Rough figures, taken from calculations and perturbed at random.

With approximate HSE06+SOC, the valence band lineup (In₀.₃₇₅Al₀.₆₂₅P measured from In₀.₀₆₂₅Al₀.₉₃₇₅As) for the interface of InₓAl₁₋ₓP (x = 0.375) with InₓAl₁₋ₓAs (x = 0.0625), (001) orientation, at the in-plane lattice constant of GaAs is about -0.4 eV.
The approximate HSE06+SOC valence band lineup (GaAs₀.₈₁₂₅P₀.₁₈₇₅ measured from GaAs₀.₄₃₇₅P₀.₅₆₂₅) for the interface of GaAs₁₋ₓPₓ (x = 0.1875) with GaAs₁₋ₓPₓ (x = 0.5625), (001) orientation, at the in-plane lattice constant of GaAs₀.₈₁₂₅P₀.₁₈₇₅ is about 0.3 eV.
Approximate HSE06+SOC valence band lineup (In₀.₃₁₂₅Ga₀.₆₈₇₅P₀.₁₂₅Sb₀.₈₇₅ measured from InAs) for the interface of In₀.₃₁₂₅Ga₀.₆₈₇₅P₀.₁₂₅Sb₀.₈₇₅ with InAs, (001) orientation, at the in-plane lattice constant of InAs: 0.67 eV.
The approximate HSE06+SOC number for the valence band lineup (Ge measured from Si₀.₁₈₇₅Ge₀.₇₈₁₂₅Sn₀.₀₃₁₂₅) of the interface of Ge with Si₀.₁₈₇₅Ge₀.₇₈₁₂₅Sn₀.₀₃₁₂₅, (110) orientation, at the in-plane lattice constant of Ge is 0.0 eV.
Next is the interface of InₓGa₁₋ₓSb (x = 0.375) with InₓAl₁₋ₓSb (x = 0.25), (110) orientation, at the in-plane lattice constant of In₀.₂₅Al₀.₇₅Sb, where approximate HSE06+SOC puts the valence band lineup (In₀.₃₇₅Ga₀.₆₂₅Sb measured from In₀.₂₅Al₀.₇₅Sb) at about 0.4 eV.
In the case of the interface of Al₀.₂₅Ga₀.₇₅As₀.₆₂₅Sb₀.₃₇₅ with Al₀.₈₁₂₅Ga₀.₁₈₇₅As₀.₆₂₅Sb₀.₃₇₅, (110) orientation, at the in-plane lattice constant of Al₀.₅Ga₀.₅As, the valence band lineup (Al₀.₂₅Ga₀.₇₅As₀.₆₂₅Sb₀.₃₇₅ measured from Al₀.₈₁₂₅Ga₀.₁₈₇₅As₀.₆₂₅Sb₀.₃₇₅) from approximate HSE06+SOC is 0.37 eV.
We report the approximate HSE06+SOC valence band lineup (In₀.₃₇₅Ga₀.₆₂₅Sb measured from InAs₀.₇₅Sb₀.₂₅) for the interface of InₓGa₁₋ₓSb (x = 0.375) with InAs₁₋ₓSbₓ (x = 0.25), (001) orientation, at the in-plane lattice constant of In₀.₃₇₅Ga₀.₆₂₅Sb (remark: a layer has next to no gap) as 0.06 eV.
Within the approximate HSE06+SOC approximation, the valence band lineup (GaAs₀.₅₆₂₅Sb₀.₄₃₇₅ measured from GaAs₀.₃₇₅Sb₀.₆₂₅) for the interface of GaAs₁₋ₓSbₓ (x = 0.4375) with GaAs₁₋ₓSbₓ (x = 0.625), (001) orientation, at the in-plane lattice constant of InP takes the value -0.09 eV.
Method: approximate HSE06+SOC; property: valence band lineup (In₀.₁₈₇₅Al₀.₈₁₂₅Sb measured from InAs); structure: the interface of InₓAl₁₋ₓSb (x = 0.1875) with InAs, (001) orientation, at the in-plane lattice constant of In₀.₁₈₇₅Al₀.₈₁₂₅Sb; value: about -0.03 eV.
For the valence band lineup (Cd₀.₈₇₅Mg₀.₁₂₅S₀.₈₁₂₅Se₀.₁₈₇₅ measured from CdS₀.₂₅Se₀.₆₈₇₅Te₀.₀₆₂₅) for Cd0.875Mg0.125S0.8125Se0.1875/CdS0.25Se0.6875Te0.0625 on ZnTe(001), the approximate HSE06+SOC value is about -0.4 eV.
The value we adopt for the approximate HSE06+SOC valence band lineup (Hg₀.₅Cd₀.₅Se measured from Al₀.₃₇₅Ga₀.₆₂₅Sb) of Hg0.5Cd0.5Se/Al0.375Ga0.625Sb on GaSb(110) is -1.16 eV.
For the interface of Si₁₋ₓGeₓ (x = 0.1875) with Si, (110) orientation, at the in-plane lattice constant of Si, the valence band lineup (Si₀.₈₁₂₅Ge₀.₁₈₇₅ measured from Si) at the approximate HSE06+SOC level of theory is about 0.31 eV.
The approximate HSE06+SOC result for the valence band lineup (InP measured from In₀.₈₁₂₅Al₀.₁₈₇₅As₀.₉₃₇₅P₀.₀₆₂₅) of the interface of InP with In₀.₈₁₂₅Al₀.₁₈₇₅As₀.₉₃₇₅P₀.₀₆₂₅, (001) orientation, at the in-plane lattice constant of InP is -0.48 eV.
The valence band lineup (Ge measured from Al₀.₉₃₇₅Ga₀.₀₆₂₅As₀.₉₃₇₅Sb₀.₀₆₂₅) that approximate HSE06+SOC assigns to Ge/Al0.9375Ga0.0625As0.9375Sb0.0625 on Ge(110) is 1.2 eV.
Within approximate HSE06+SOC, the valence band lineup (Hg₀.₃₁₂₅Mg₀.₆₈₇₅S measured from Cd₀.₁₂₅Mg₀.₈₇₅S) for the interface of HgₓMg₁₋ₓS (x = 0.3125) with CdₓMg₁₋ₓS (x = 0.125), (001) orientation, at the in-plane lattice constant of GaAs comes to 0.5 eV.
When the interface of MgSe₁₋ₓTeₓ (x = 0.4375) with HgₓCd₁₋ₓSe (x = 0.4375), (001) orientation, at the in-plane lattice constant of Zn₀.₆₂₅Mg₀.₃₇₅Te is treated with approximate HSE06+SOC, the valence band lineup (MgSe₀.₅₆₂₅Te₀.₄₃₇₅ measured from Hg₀.₄₃₇₅Cd₀.₅₆₂₅Se) is -0.43 eV.
Our approximate dielectric-dependent hybrid+SOC estimate of the valence band lineup (β-Al₀.₂₅Ga₁.₇₅O₃ measured from β-Al₁.₂₅In₀.₂₅Ga₀.₅O₃) for the interface of β-(AlₓGa₁₋ₓ)₂O₃ (x = 0.125) with β-Al₁.₂₅In₀.₂₅Ga₀.₅O₃, (2̄01) orientation, at the in-plane lattice constant of β-Al₁.₂₅In₀.₂₅Ga₀.₅O₃ (remark: this method failed a lab check: barrier for holes) is about 0.01 eV.
